{"formula": "alpha-terbium(III) sulfide", "xc": "ML-DFT (r2SCAN)", "F_vib(600 K) [meV per atom]": -142}
{"formula": "CaMg₃Zn₁₆O₂₀", "sg": "P4̄", "xc": "ML-r2SCAN+rVV10", "F_vib(600 K) [meV per atom]": -59}
{"formula": "Hf₄ZrNb₃GaGe₃", "sg": "P6̄2m", "xc": "ML-DFT (r2SCAN)", "F_vib(600 K) [meV per atom]": -155}
{"formula": "schafarzikite-type MgSb₂O₄", "xc": "ML-DFT (r2SCAN)", "F_vib(600 K) [meV per atom]": -64}
{"formula": "Sr₃V₂Bi₄O₁₄", "sg": "P3̄m1", "xc": "ML-DFT (r2SCAN)", "F_vib(600 K) [meV per atom]": -97}
{"formula": "SrNiSnGe₂", "sg": "I4mm", "xc": "ML-DFT (r2SCAN)", "F_vib(600 K) [meV per atom]": -188}
{"formula": "CaMn₂S₃", "sg": "P3̄m1", "xc": "ML-DFT (r2SCAN)", "F_vib(600 K) [meV per atom]": -140}
{"formula": "NaNO3", "sg": "R3c", "xc": "ML-DFT (r2SCAN)", "F_vib(600 K) [meV per atom]": -30}
{"formula": "ZnCdVO₄F", "sg": "C2/c", "xc": "ML-DFT (r2SCAN)", "F_vib(600 K) [meV per atom]": -72}
{"formula": "Ca₂GaSbS₅", "sg": "Cmc2₁", "xc": "ML-r2SCAN+rVV10", "F_vib(600 K) [meV per atom]": -141}
{"formula": "Ag₃(MnO₃)₂", "sg": "P1̄", "xc": "ML-r2SCAN+rVV10", "F_vib(600 K) [meV per atom]": -69}
{"formula": "GaSi₆₄", "sg": "P4̄3m", "xc": "ML-DFT (r2SCAN)", "F_vib(600 K) [meV per atom]": -55}
{"formula": "VCoSi", "sg": "P6̄2m", "xc": "ML-DFT (r2SCAN)", "F_vib(600 K) [meV per atom]": -74}
{"formula": "SrSeO₄ (strontium selenate)", "sg": "Pbcn", "xc": "ML-DFT (r2SCAN)", "F_vib(600 K) [meV per atom]": -59}
{"formula": "Te4MoW3O24", "sg": "P21/c", "xc": "ML-DFT (r2SCAN)", "F_vib(600 K) [meV per atom]": -26}
{"formula": "Ba₂MgO₃", "sg": "Pnma", "xc": "ML-DFT (r2SCAN)", "F_vib(600 K) [meV per atom]": -106}